Surrogate-model predictions

Formula	Symmetry	Case	Functional	Remark	Result
zincblende gallium(III) arsenide	-	As_Ga-In_Ga pair	ML-estimated hybrid DFT (HSE06)	-	binding energy (positive if they attract) (between neutral defects) 0.08 eV
zincite (zinc(II) oxide)	-	Ge_Zn-Li_i pair	surrogate hybrid DFT (HSE06)	-	binding energy (positive if they attract) (Ge_Zn(0) + Li_i(+1) → Ge_Zn–Li_i(+1)) 0.09 eV
4H-silicon carbide	-	Be_C-Ti_Si pair	ML-predicted hybrid DFT (HSE06)	-	binding energy (positive if they attract) (Be_C(0) + Ti_Si(0) → Be_C–Ti_Si(0)) 0.86 eV
zinc-blende InP	F-43m	Ge on In's site next to interstitial Ni	ML-estimated hybrid DFT (HSE06)	-	binding energy (positive if they attract) (Ge_In(+1) + Ni_i(+1) → Ge_In–Ni_i(+2)) -0.28 eV
wurtzite gallium(III) nitride	P6_3mc, No. 186	Hf_Ga-Hf_Ga pair	surrogate hybrid DFT (HSE06)	-	binding energy (positive if they attract) (Hf_Ga(+1) + Hf_Ga(+1) + e⁻ → Hf_Ga–Hf_Ga(+1)) -0.17 eV
diamond cubic silicon	Fd-3m, No. 227	Mn_i-Mn_i pair	ML-predicted hybrid DFT (HSE06)	-	binding energy (positive if they attract) (Mn_i(0) + Mn_i(+1) → Mn_i–Mn_i(+1)) 1.04 eV
cubic carbon	Fd-3m, No. 227	vacancy-mediated selenium diffusion on the carbon sublattice, diamond-cubic, charge state +2	ML-hybrid DFT (HSE06)	-	migration barrier 9.33 eV
o-hafnium dioxide	Pca2_1, No. 29	N_O-N_O pair	ML-estimated hybrid DFT (HSE06)	shallow levels aren't counted	transition level above valence band (+2/+1) 2.49 eV
monoclinic HZO	Pc, No. 7	Fe_Hf-Y_Zr pair, ordered mixed crystal	ML-hybrid DFT (HSE06)	shallow levels aren't counted	transition level above valence band (-1/-2) 1.34 eV
cubic scandium(III) oxide	Ia-3, No. 206	molybdenum interstitial migration, bixbyite, charge state +6	ML-hybrid DFT (HSE06)	-	migration barrier 2.45 eV
monoclinic zirconium oxide	P2_1/c, No. 14	As_Zr-W_Zr pair	ML-predicted hybrid DFT (HSE06)	shallow levels aren't counted	transition level below conduction band (+1/0) 1.94 eV
beta-silicon nitride	-	Re_Si-Ti_Si pair	ML-hybrid DFT (HSE06)	-	binding energy (positive if they attract) (Re_Si(+1) + Ti_Si(0) → Re_Si–Ti_Si(+1)) 0.17 eV
hexagonal lanthanum(III) oxide	P-3m1, No. 164	Hf_La-Te_O pair	ML-estimated hybrid DFT (HSE06)	shallow levels aren't counted	transition level above valence band (+1/-1) 4.79 eV
β-gallia	C2/m, No. 12	Mo_Ga-Cl_i pair	estimated hybrid DFT (HSE06)	-	binding energy (positive if they attract) (Fermi level at the host's own trapped hole's level) -1.68 eV
wurtzite BeO	P63mc	Nb on Be's site next to Te on O's site	ML-estimated hybrid DFT (HSE06)	shallow levels aren't counted	transition level below conduction band (+2/+1) 5.94 eV
rutile titania	P4_2/mnm, No. 136	Ba_Ti-F_O pair	surrogate hybrid DFT (HSE06)	-	binding energy (positive if they attract) (between neutral defects) 2.47 eV
quartz (silicon dioxide)	P3_221, No. 154	Al_Si-Be_Si pair	ML-hybrid DFT (HSE06)	-	binding energy (positive if they attract) (Al_Si(0) + Be_Si(+1) → Al_Si–Be_Si(+1)) 1.48 eV
sphalerite zinc telluride	-	V_Zn-V_Zn pair	estimated hybrid DFT (HSE06)	-	binding energy (positive if they attract) (v_Zn(0) + v_Zn(0) → v_Zn–v_Zn(0)) 0.98 eV
cassiterite (tin(IV) oxide)	-	complex formed by a Li-for-Sn substitution and a Re-for-Sn substitution	surrogate hybrid DFT (HSE06)	shallow levels aren't counted	transition level above valence band (+2/+1) 0.26 eV
c-boron arsenide	-	Cl_As-Si_As pair	ML-estimated hybrid DFT (HSE06)	shallow levels aren't counted	transition level above valence band (+1/0) 1.1 eV
CuAu-type GaInAs2	-	K_In-Li_In pair, ordered mixed crystal	ML-predicted hybrid DFT (HSE06)	-	binding energy (positive if they attract) (K_In(0) + Li_In(-1) → K_In–Li_In(-1)) 0.76 eV
alpha-Al2O3	R-3c	Ta on Al's site next to a vacancy of O	ML-predicted hybrid DFT (HSE06)	-	binding energy (positive if they attract) (Ta_Al(-2) + v_O(-1) → Ta_Al–v_O(-3)) 3.06 eV
MgO	Fm-3m	Cl migration by the vacancy mechanism, rock-salt, on O's site, paired with a vacancy of O, charge +1	ML-hybrid DFT (HSE06)	-	migration barrier 4.86 eV
wurtzite aluminum nitride	P6_3mc, No. 186	As_N-N_i pair	ML-estimated hybrid DFT (HSE06)	shallow levels aren't counted	transition level above valence band (+3/+2) 0.95 eV
ZrSiO4	I41/amd	Zn on Zr's site next to Zn on Zr's site	ML-estimated hybrid DFT (HSE06)	shallow levels aren't counted	transition level above valence band (0/-1) 0.92 eV
B3 aluminum arsenide	-	N_As-O_i pair	surrogate hybrid DFT (HSE06)	-	binding energy (positive if they attract) (N_As(0) + O_i(0) → N_As–O_i(0)) 0.56 eV
monoclinic IGZO	P2/m, No. 10	La_In-H_i pair, ordered mixed crystal	surrogate hybrid DFT (HSE06)	-	binding energy (positive if they attract) (Fermi level at mid-gap) 0.2 eV
bixbyite indium sesquioxide	Ia-3, No. 206	F_O-Lu_In pair	surrogate hybrid DFT (HSE06)	-	binding energy (positive if they attract) (F_O(+1) + Lu_In(0) → F_O–Lu_In(+1)) 0.06 eV
h-BN	P63/mmc	Se on N's site next to Zn on B's site	ML-predicted hybrid DFT (HSE06)	-	binding energy (positive if they attract) (Fermi level at the conduction band's bottom) 0.75 eV
cubic dicopper oxide	Pn-3m, No. 224	arsenic interstitial migration, cuprite, charge state +5	ML-estimated DFT (r2SCAN)	-	migration barrier 1.16 eV
2H-tungsten disulphide	P6_3/mmc, No. 194	Ti_W-Ti_W pair	ML-predicted hybrid DFT (HSE06)	shallow levels aren't counted	transition level above valence band (-1/-2) 0.56 eV
molybdenite (molybdenum(IV) sulfide)	P6_3/mmc, No. 194	B_Mo-Sr_Mo pair	surrogate hybrid DFT (HSE06)	-	binding energy (positive if they attract) (B_Mo(-1) + Sr_Mo(0) → B_Mo–Sr_Mo(-1)) 1.64 eV